Estimates, from a fitted model

# ML-estimated band gap energy [eV]; ML-estimated energy of formation [eV/atom]; ML-estimated melting temperature [K]; ML-estimated mean atomic volume [Å³]
KB(IO3)4: 4.08, -0.77, 696, 15.32
Ba3Lu6Mo2Te12Se4: 0.67, -1.40, 1534, 30.2
Al6Mg3Mo2S16: 2.32, -1.28, 1379, 19.32
Ce2Nd2TaTl3S11: 1.41, -1.63, 1454, 25.2
Bi3Si2NO11: 3.46, -1.77, 1141, 13.76
Ge0.85Sn0.15S2: 3.17, -0.46, 1011, 25.0
Ca2InBiO5: 3.23, -2.32, 1696, 14.47
RbIn5Se7: 1.73, -0.75, 1099, 29.5